Approximate values: calculated results with some random noise added.

Entry for Sr on La's site next to Y on La's site in hexagonal La2O3 (P-3m1): approximate HSE06 association energy (Sr(La)′ + Y(La)^× ⇌ (Sr(La)–Y(La))′, positive if bound) = about 0.5 eV.
The entry for the Al0.5625Ga0.4375As0.125P0.875/Al0.4375Ga0.5625P heterojunction (substrate: GaP(001)) records the approximate HSE06 + spin-orbit coupling ΔEc (Al0.4375Ga0.5625P relative to Al0.5625Ga0.4375As0.125P0.875) as about 0.03 eV.
Within the approximate r2SCAN+rVV10 with HSE06 band edges approximation, the ΔEv (HfS2 relative to InSe) for the 2D heterostructure InSe/HfS2 (remark: this method failed a lab check: barrier for holes) takes the value -0.35 eV.
System: B on Si's site next to a vacancy of Si in 4H-SiC (P63mc) (remark: B_Si–v_Si(0) can rearrange into a lower defect; B_Si–v_Si can rearrange into a lower defect); functional: approximate r2SCAN; E(−/0) - E_VBM: about 0.79 eV.
If approximate r2SCAN is used for Cl on C's site next to interstitial F in 4H-SiC (P63mc) (remark: at or just beyond a band edge in HSE06), the resulting E(2−/−) - E_VBM is 2.6 eV.
Density functional theory with approximate r2SCAN puts the interfacial segregation energy relative to bulk GaAs for substitutional Si on the Ga or In site at the In0.5Ga0.5P/GaAs(001) heterointerface (areal density 1.56 × 10¹⁴ cm⁻²) at -0.12 eV.
